Machine-learning estimates, not calculations

Compound, Functional, Remark, Work of separation [J/m²]
interface between CuPd (110) and rock salt-type KBr (001), ML-r2SCAN+rVV10, this method failed a lab check: a work of adhesion's change between two substrates, 0.58
TmMg (100)/SrTe (100) interface, ML-r2SCAN+rVV10, this method failed a lab check: work of separation, 0.92
interface between Be (0001) and monazite-type LaPO4 (010), ML-r2SCAN+rVV10, this method failed a lab check: a work of adhesion's change between two substrates, 0.51
PrMg (111)/HfIr3 (111) interface, ML-r2SCAN+rVV10, -, 3.72
Mo2N (001)/KNdTe2 (10-14) interface, ML-r2SCAN+rVV10, this method failed a lab check: work of separation, 1.16
Ti3Al (10-10)/Tl (10-11) interface, ML-r2SCAN+rVV10, -, 2.05
I41md NbP(103) on Pnma Ca2Si(100), ML-r2SCAN+rVV10, this method failed a lab check: work of separation, 1.4
SrRuO3 (010)/Bi2MoO6 (100) interface, ML-r2SCAN+rVV10, this method failed a lab check: work of separation, 1.29
IrO2 (100)/RuO2 (101) interface, ML-r2SCAN+rVV10, -, 3.29
SrZn2As2 (10-11)/Mg3NF3 (100) interface, ML-r2SCAN+rVV10, -, 0.68
interface between Cd (0001) and wurtzite-type ZnO (11−20), ML-r2SCAN+rVV10, this method failed a lab check: a work of adhesion's change between two substrates, 0.85
Al (100)/Ta2Si (211) interface, ML-r2SCAN+rVV10, -, 3.34
TiN (100)/LuNiSb (110) interface, ML-r2SCAN+rVV10, this method failed a lab check: work of separation, 1.47
TiB2 (0001)/Na (110) interface, ML-r2SCAN+rVV10, -, 1.91
Pbcn Mo2C(101) on P-3m1 PtTe2(0001), ML-r2SCAN+rVV10, -, 2.09
I4/mmm SrGa4(103) on Pm-3m NbO(100), ML-r2SCAN+rVV10, -, 2.45
Ccce AuSn4(110) on Pnnm CaCl2(100), ML-r2SCAN+rVV10, this method failed a lab check: work of separation, 0.23
TiAl3 (001)/Ba2ZrO4 (001) interface, ML-r2SCAN+rVV10, this method failed a lab check: work of separation, 1.12
Pd4S (110)/LaCuO3 (01-12) interface, ML-r2SCAN+rVV10, -, 2.62
Ta (111)/Ti (0001) interface, ML-r2SCAN+rVV10, -, 4.88
Au (100)/V3B2 (100) interface, ML-r2SCAN+rVV10, -, 4.06
ZrTe (11-20)/NbP (103) interface, ML-r2SCAN+rVV10, -, 1.91
SrTl (100)/CuAl2 (110) interface, ML-r2SCAN+rVV10, -, 1.82
Cu2O (111)/Ba3Nb2O8 (0001) interface, ML-r2SCAN+rVV10, -, 0.64
TiS3 (001)/Ba2ZnN2 (001) interface, ML-r2SCAN+rVV10, -, 0.77
P4/mmm MnIr(110) on Pbam Pb3O4(100), ML-r2SCAN+rVV10, this method failed a lab check: work of separation, 2.52
Mg (0001)/Bi2Ru2O7 (111) interface, ML-r2SCAN+rVV10, -, 3.44
Ta (110)/Ag (111) interface, ML-r2SCAN+rVV10, -, 3.11
Cu2SnTe3 (101)/hexagonal ZnS (0001)A [4H polytype] interface, ML-r2SCAN+rVV10, this method failed a lab check: work of separation, 0.75
TaN (10-10) [P-62m]/hexagonal BN (0001) interface, ML-r2SCAN+rVV10, this method failed a lab check: work of separation, 0.77
Cmc21 Ca3Ti2O7(110) on P63mc GaN(11-20), ML-r2SCAN+rVV10, -, 1.86
SmRh (100)/LaSF (101) interface, ML-r2SCAN+rVV10, this method failed a lab check: work of separation, 1.9